Estimates for ideal, clean interfaces

a NbGa₃(001) (I4/mmm)/RbNdSe₂(101̄4) (R3̄m) stack was studied in ML-predicted r2SCAN+rVV10 (remark: this method failed a lab check: work of separation), where its work of separation equals 0.9 J m⁻².